a-SiAlBON (16.3 at.% Si, 12.6 at.% Al, 11.8 at.% B, 39.1 at.% O and 20.1 at.% N) was studied in ML-r²SCAN+rVV10 (remark: a learned potential made the glass), where its density equals 2.59 g/cm³.
the PbHf0.25Ti0.75O3/sodium antimonate heterojunction on a (001) PrScO3 substrate was studied in an ML model of a dielectric-dependent hybrid+SOC (remark: this method failed a lab check), where its hole barrier from the first layer into the second equals 1.52 eV.
the niobium(110)/rutile-type germanium dioxide (110) interface was studied in ML-r²SCAN+rVV10 (remark: this method failed a lab check), where its work of separation equals 2.71 J/m².
a-Ge–Te–Se (23 at.% Ge, 67 at.% Te and 10 at.% Se) was studied in ML-r²SCAN+D3 (remark: a learned potential made the glass), where its formation energy equals 0.05 eV/atom.
the cubic zinc sulfide (110)/tetragonal zirconia(001) interface was studied in ML-r²SCAN+rVV10 (remark: this method failed a lab check), where its work of separation equals 0.63 J/m².
K3O6Os2Rb [#129] was studied in ML-r²SCAN, where its formation energy equals -1.44 eV/atom.
Within ML-r²SCAN+rVV10, the palladium(111)/β-gallia-type alumina(100) interface (remark: this method failed a lab check) is found to have a work of separation of 0.78 J/m².
Within ML-r²SCAN+rVV10 with HSE06 band edges, trigonal titanium diselenide (0001)/cubic gallium antimonide (110) (remark: this method failed a lab check) is found to have an electron barrier of 0.79 eV.